Estimates, from a fitted model

Each compound, then its ML-estimated energy gap [eV]
Eu2.76Sr0.24Bi4S9: 1.1
Tl2PdCl3.6Br0.4: 1.6
Cu2PbSe2: 0.75
Ca2O6TeZn: 4.3
CdCl9N3Rb4Re3: 1.9
Ba0.6K2Se4SiSr0.4: 3.2
Cl4La12Mo12O63Y8: 3.3
LaO6RuSr2: 1.4